# Learned estimates of DFT results

With ML-r2SCAN with HSE06's shift, we obtain for amorphous Mo78La14Pb8 oxide (remark: a learned potential made the glass; this method failed a lab check) an estimated Eg (Tauc) of 4.03 eV.
Calculations on a-P0.79Al0.21O1.368N0.615 with ML-r2SCAN with HSE06's shift (remark: a learned potential made the glass; this method failed a lab check) yield an estimated Eg (Tauc) of 5.83 eV.
With ML-r2SCAN with HSE06's shift, we obtain for amorphous 86Sc2O3–9B2O3–5P2O5 (mol%) (remark: a learned potential made the glass; this method failed a lab check) an estimated Eg (Tauc) of 5.49 eV.
Calculations on amorphous Ge50Si15S18Te17 with ML-r2SCAN with HSE06's shift (remark: a learned potential made the glass; this method failed a lab check) yield an estimated Eg (Tauc) of 0.63 eV.
With ML-r2SCAN with HSE06's shift, we obtain for a-Ge23Sb14Se63 (remark: a learned potential made the glass; this method failed a lab check) an estimated Eg (Tauc) of 1.59 eV.
Calculations on amorphous 56GeO2–31SiO2–13CaO (mol%) with ML-r2SCAN with HSE06's shift (remark: a learned potential made the glass; this method failed a lab check) yield an estimated Eg (Tauc) of 5.00 eV.
With ML-r2SCAN with HSE06's shift, we obtain for amorphous 44.9Ta2O5–55.1ZrO2 (mol%) (remark: a learned potential made the glass; this method failed a lab check) an estimated Eg (Tauc) of 4.75 eV.
With ML-r2SCAN with HSE06's shift, we obtain for amorphous 59.8SiO2–11.6B2O3–10.4K2O–18.3ZnO (mol%) (remark: a learned potential made the glass; this method failed a lab check) an estimated Eg (Tauc) of 5.30 eV.